Rough figures, taken from calculations and perturbed at random.

For a defect pair of an O substitutional on C and an O interstitial defect in 4H-SiC, the (+2/0) charge transition level below the CBM expected from approximate HSE is about 2.92 eV.
For the Si/Si0.75Ge0.25(001) heterostructure with Te replacing an interfacial Ge or Si atom (1.66×10¹⁴ cm⁻²) (remark: the alloy is an ordered stand-in), the E(solute in Si) − E(solute in Si0.75Ge0.25) at the approximate r²SCAN level of theory is about -0.06 eV.
Result for Ti-vacancy-assisted migration of Ti-site In in anatase TiO2 (I41/amd, #141, charge state -5) (remark: The guest and the vacancy have formal charges of one sign, so they may repel, and be kept together only by the definition), approximate r²SCAN level, Em (3D, upper bound): about 2.43 eV.
The value we adopt for the approximate r²SCAN energy of segregation to the interface from within GaN of scandium substituted for gallium or indium at the interface between In0.25Ga0.75N and the GaN(0001) substrate (2.85×10¹⁴ cm⁻²) (remark: a nearly equal site gives another shift) is -0.05 eV.
Next is iron substituted for aluminum or gallium at the interface between Al0.25Ga0.75N and the GaN(0001) substrate (2.85×10¹⁴ cm⁻²), where approximate HSE puts the change in the band discontinuities ΔEv and ΔEc (Al0.25Ga0.75N minus GaN) at 0.01 eV.
Turning to a defect pair of a vacant O site and a vacant Zr site in monoclinic ZrO2, the approximate r²SCAN E(d = 3.61 Å) − E(nearest pair) for q = -2 (lowest found) amounts to about 1.4 eV.
As for HfSeS on MoTeSe, the conduction band discontinuity ΔEc (positive if higher in HfSeS) with approximate r2SCAN+rVV10 with HSE06 band edges comes out at -0.7 eV.
[approximate HSE] The metastable (−1/−2) charge transition level below the CBM for a defect pair of a Lu substitutional on Hf and an Y substitutional on Hf in monoclinic HfO2 is 4.92 eV.
Within approximate HSE, the association energy (C_O (q = +2) + Cu_i (q = +1) → (C_O–Cu_i) (q = +3), positive = bound) for a defect pair of a C substitutional on O and a Cu interstitial defect in α-quartz SiO2 (P3221, #154) (remark: C_O–Cu_i(+3) may not be converged; the host may rearrange around C_O–Cu_i(+3)) comes to -1.35 eV.
Here the association energy (neutral pair from neutral constituents, positive = bound) for a defect pair of a S substitutional on O and a vacant Hf site in baddeleyite-type HfO2 (remark: S_O–v_Hf(0) can rearrange into a lower defect; S_O–v_Hf can rearrange into a lower defect; the host may rearrange around v_Hf(0)) is given by approximate HSE as about 7.1 eV.
[approximate r2SCAN+rVV10 with HSE06 band edges] The valence band discontinuity ΔEv (positive if higher in TbVO4) for the TbVO4 (110) [I41/amd]/Ca2Si (100) [Pnma] interface (remark: 4f levels left out) is about -4.02 eV.
The table lists the approximate r²SCAN Em (3D) for migration of the Cl interstitial in zincblende GaSb (F-43m, #216, charge state -1) as 1.52 eV.
In approximate r2SCAN+rVV10 with HSE06 band edges, the valence band discontinuity ΔEv (positive if higher in SnSe2) associated with monolayer InOBr stacked on monolayer SnSe2 (remark: this method failed a lab check: barrier for holes) is about 1.23 eV.
Within approximate HSE, the energy at the top of the highest solute-atom jump for Ga migration by the vacancy mechanism in SnO2 (P42/mnm, rutile, on Sn's site, paired with a vacancy of Sn, charge -5) (remark: r2SCAN's barrier changed by -0.32 eV from the smaller supercell to the larger, so it may not be converged in the cell's size; The guest and the vacancy have formal charges of one sign, so they may repel, and be kept together only by the definition) comes to about 1.97 eV.
Within the approximate r2SCAN+rVV10 with HSE06 band edges approximation, the valence band discontinuity ΔEv (positive if higher in In2Se3-down) for monolayer BiI3 stacked on monolayer In2Se3-down (remark: this method failed a lab check: barrier for holes) takes the value 1.52 eV.
